Estimates for ideal, clean interfaces

estimated r2SCAN+rVV10 run on V3Sb(110) on a cubic CdS(110) substrate (remark: this method failed a lab check: work of separation) finished: work of separation = 2.84 J/m²
estimated r2SCAN+rVV10 run on Au(100) on an AcH2(111) substrate finished: work of separation = 2.32 J/m²
estimated r2SCAN+rVV10 run on C2/c Cu6Sn5(001) on Pbcn Rh2O3(010) (remark: this method failed a lab check: work of separation) finished: work of separation = 2.24 J/m²
estimated r2SCAN+rVV10 run on TaGe2(10-10) on a Cr2AlC(0001) substrate finished: work of separation = 4.13 J/m²
estimated r2SCAN+rVV10 run on ZnCN2(100) on a BaAl2O4(0001) substrate finished: work of separation = 1.42 J/m²
estimated r2SCAN+rVV10 run on cubic NbN(100) on a Mo3Si(100) substrate finished: work of separation = 3.03 J/m²
estimated r2SCAN+rVV10 run on GeF2(011) on a BaS(100) substrate finished: work of separation = 0.75 J/m²
estimated r2SCAN+rVV10 run on Xe(111) on a TmNiSb(110) substrate finished: work of separation = 0.3 J/m²
estimated r2SCAN+rVV10 run on P63/m Ti3Se4(10-10) on P-43m Cu3TaTe4(110) (remark: this method failed a lab check: work of separation) finished: work of separation = 0.85 J/m²
estimated r2SCAN+rVV10 run on Ga(001) on a Sb(01-15) substrate finished: work of separation = 0.78 J/m²
estimated r2SCAN+rVV10 run on Pt(111)/Ta2C(0001) stack (remark: this method has passed no lab check, and failed one on pairs that react) finished: work of separation = 6.23 J/m²
estimated r2SCAN+rVV10 run on ScSi(010) on an InP(111)A substrate (remark: this method failed a lab check: work of separation) finished: work of separation = 1.55 J/m²
estimated r2SCAN+rVV10 run on Ti5Se4(100) on a SiSe2(110) substrate (remark: this method failed a lab check: work of separation) finished: work of separation = 0.31 J/m²
estimated r2SCAN+rVV10 run on Gd2BiO2(001) on a Ni2B(101) substrate finished: work of separation = 2.83 J/m²
estimated r2SCAN+rVV10 run on Zr5Si3(10-10) on a Fe3Si(110) substrate finished: work of separation = 3.72 J/m²
estimated r2SCAN+rVV10 run on LaCd(110) on a SrTl(110) substrate finished: work of separation = 1.65 J/m²
estimated r2SCAN+rVV10 run on Bi2OS2(001) on a Nd2O2Se(01-11) substrate finished: work of separation = 0.69 J/m²
estimated r2SCAN+rVV10 run on Al(100) on an In(110) substrate finished: work of separation = 1.26 J/m²
estimated r2SCAN+rVV10 run on Fddd TiSi2(111) on R-3 CaPtF6(01-12) (remark: this method failed a lab check: work of separation) finished: work of separation = 0.85 J/m²
estimated r2SCAN+rVV10 run on Fm-3m Al(111) on Fm-3m RbH(110) (remark: this method failed a lab check: work of separation) finished: work of separation = 0.59 J/m²
estimated r2SCAN+rVV10 run on AlN(10-10) on a LiO(10-10) substrate finished: work of separation = 1.19 J/m²
estimated r2SCAN+rVV10 run on I4/mmm MoSi2(110) on Pm-3m ThRh3(111) finished: work of separation = 3.85 J/m²
estimated r2SCAN+rVV10 run on Bi3Se4(0001) on a Cu2SnTe3(101) substrate finished: work of separation = 0.46 J/m²
estimated r2SCAN+rVV10 run on HoMg(110) on a MgO2H2(0001) substrate (remark: this method failed a lab check: work of separation) finished: work of separation = 0.72 J/m²